Estimated by a model fitted to DFT

ML-predicted r2SCAN+rVV10 run on P4/mmm NbRu(101) on P21/c Mg3P2O8(011) (remark: this method failed a lab check: work of separation) finished: interfacial work of separation = 0.94 J/m²
ML-predicted r2SCAN+rVV10 run on Pnma NaMgF3(101) on Fm-3m KBr(100) finished: interfacial work of separation = 0.35 J/m²
ML-predicted r2SCAN+rVV10 run on V2GaC (0001) [P6_3/mmc] on a titanium disilicide (111) [Fddd] substrate finished: interfacial work of separation = 4.04 J/m²
ML-predicted r2SCAN+rVV10 run on RbLaS2 (10-14) [R-3m] on a zirconium disulfide (0001) [P-3m1] substrate finished: interfacial work of separation = 0.39 J/m²
ML-predicted r2SCAN+rVV10 run on indium (001) [I4/mmm] on a potassium tetrachloropalladate(II) (111) [P4/mmm] substrate (remark: this method failed a lab check: work of separation) finished: interfacial work of separation = 0.46 J/m²
ML-predicted r2SCAN+rVV10 run on P42/mnm RuO2(101) on Pm-3m NiAl(111) finished: interfacial work of separation = 3.36 J/m²
ML-predicted r2SCAN+rVV10 run on P-6m2 LiPd(10-11) on Imm2 SrSi6N8(100) (remark: this method failed a lab check: work of separation) finished: interfacial work of separation = 2.39 J/m²
ML-predicted r2SCAN+rVV10 run on thulium (0001) [P6_3/mmc] on a Ti2GaC (0001) [P6_3/mmc] substrate finished: interfacial work of separation = 3.43 J/m²